According to ML-r2SCAN+rVV10, non-crystalline Zr–La–Sc–O (23 at.% Zr, 7.1 at.% La, 5.3 at.% Sc and 64.6 at.% O) (remark: a learned potential made the glass) has an elastic modulus of 124 GPa.
At the ML-DFT-r2SCAN level, CrRh₅ (Cmmm) shows a shear modulus of 144 GPa.
At the ML-DFT-PBEsol level, Ba10In2IN4 (P63/mcm) shows an electrical resistivity at 300 K of 199 micro-ohm cm.
According to ML-RPBE, an Al₂Pd₃Sr(202̄1) slab (P6/mmm) has a ΔE_OH* (RPBE) of -1.34 eV.
According to ML-r2SCAN with HSE06 band edges, interstitial H in Ti2RhIrAs2 (Pm) (in the growth that favours it most) (remark: further charges may be stable) has a formation energy (EF = Eg/2) of 1.86 eV.
At the ML-DFT-r2SCAN level, Ag₂AlGe₃Sn₃ (Fmmm) shows a shear modulus of 15.9 GPa.
At the ML-r2SCAN with HSE06's shift level, non-crystalline GeTeSeS (atomic ratio Ge:Te:Se:S = 15:53:28:4) (remark: a learned potential made the glass; this method failed a lab check) shows a predicted Eg (Tauc) of 0.84 eV.
At the ML-r2SCAN with HSE06's shift level, non-crystalline Si–B–O–N (20.6 at.% Si, 20.6 at.% B, 32.4 at.% O and 26.5 at.% N) (remark: a learned potential made the glass; this method failed a lab check) shows a predicted Eg (Tauc) of 5.07 eV.
According to ML-DFT-r2SCAN, ordered Ba₀.₈₇₅Ca₀.₁₂₅ (P6̄m2) has an E_f of 0.02 eV atom⁻¹.
At the ML-r2SCAN+rVV10 level, ordered Ca₂Hf₀.₈₇₅Ti₀.₁₂₅Se₄ (R3̄m) (at a temperature of 300 K) shows an isotopically pure lattice thermal conductivity of 2.16 W m⁻¹ K⁻¹.
According to ML-r2SCAN with hybrid band edges, a-PrYO₃ on top of Si (remark: a learned potential made the glass; this method failed a lab check; 4f levels left out) has a conduction band offset (PrYO₃ relative to Si) of 1.67 eV.
According to ML-DFT-r2SCAN, the (110) surface of LaPd2As2 (I4/mmm) has a work function Φ of 3.72 eV.
According to ML-DFT-r2SCAN, Ge(110) contacted by SrSi has an interface energy per unit area of -0.11 J m-2.
At the ML-DFT-r2SCAN level, B₂Ni₃V₂ (Cmmm) shows an E_f of -0.44 eV atom⁻¹.
According to ML-r2SCAN+U, GeMnO₆W (P312) (remark: without LO-TO splitting) has a highest phonon wavenumber at q = 0 (without LO–TO splitting) of 793 1/cm.
At the ML-DFT-r2SCAN level, copper(II) monofluorophosphate (P1̄) shows a mh* of 12.5 m0.